Machine-learning estimates, not calculations

Formula	Symmetry	System	Functional	Result
Si2N2O	Cmc21	vacancy of N next to interstitial Cl	estimated HSE06 hybrid DFT	E_bind (v_N^{1+} + Cl_i^{1+} → (v_N-Cl_i)^{2+}, energy released on pairing) 1.64 eV
monoclinic Ga2O3	-	defect pair of a N-for-O substitution and a P-for-Ga substitution	estimated HSE06 hybrid DFT	E_bind (N_O^{0} + P_Ga^{2+} → (N_O-P_Ga)^{2+}, energy released on pairing) 0.16 eV
baddeleyite-type HfO2	-	defect pair of an interstitial Li atom and an interstitial Na atom	ML-estimated HSE06 hybrid DFT	E_bind (Li_i^{1-} + Na_i^{1+} → (Li_i-Na_i)^{0}, energy released on pairing) 0.65 eV
monoclinic ZrO2	-	defect pair of an Y-for-Zr substitution and interstitial O	estimated HSE06 hybrid DFT	E_bind (Fermi energy at mid-gap, energy released on pairing) 0.03 eV
diamond (C)	-	defect pair of an interstitial Co atom and an interstitial F atom	ML-estimated HSE06 hybrid DFT	E_bind (Co_i^{0} + F_i^{1-} → (Co_i-F_i)^{1-}, energy released on pairing) 0.73 eV
GaN	-	defect pair of a F-for-N substitution and a Se-for-N substitution	ML-HSE06 hybrid DFT	E_bind (Fermi energy at mid-gap, energy released on pairing) -0.75 eV
AlN	-	defect pair of a Sn-for-Al substitution and an interstitial O atom	surrogate HSE06 hybrid DFT	E_bind (neutral pair from neutral constituents, energy released on pairing) 1.86 eV
Si	-	defect pair of a substitutional S atom and an interstitial vanadium atom	ML-HSE06 hybrid DFT	E_bind (S_Si^{0} + vanadium_i^{0} → (S_Si-vanadium_i)^{0}, energy released on pairing) 1.65 eV
4H-SiC	-	defect pair of a Be-for-C substitution and a F-for-C substitution	ML-estimated HSE06 hybrid DFT	E_bind (Be_C^{2-} + F_C^{1+} → (Be_C-F_C)^{1-}, energy released on pairing) 1.93 eV
cuprite (Cu2O)	-	defect pair of a Hf-for-Cu substitution and a Li-for-Cu substitution	surrogate HSE06 hybrid DFT	E_bind (Hf_Cu^{1-} + Li_Cu^{0} → (Hf_Cu-Li_Cu)^{1-}, energy released on pairing) 0.12 eV
low quartz (SiO2)	-	defect pair of an interstitial C atom and an interstitial C atom	ML-predicted HSE06 hybrid DFT	E_bind (C_i^{0} + C_i^{1+} → (C_i-C_i)^{1+}, energy released on pairing) 3.22 eV
Ge	-	defect pair of an interstitial Be atom and an interstitial H atom	surrogate HSE06 hybrid DFT	E_bind (Fermi energy at the conduction band edge, energy released on pairing) 1.14 eV
sapphire (Al2O3)	-	defect pair of a N-for-O substitution and a P-for-O substitution	ML-estimated HSE06 hybrid DFT	E_bind (N_O^{0} + P_O^{1+} → (N_O-P_O)^{1+}, energy released on pairing) 2.09 eV
ZnO	-	defect pair of a N-for-O substitution and an interstitial Cr atom	ML-predicted HSE06 hybrid DFT	E_bind (neutral pair from neutral constituents, energy released on pairing) 2.03 eV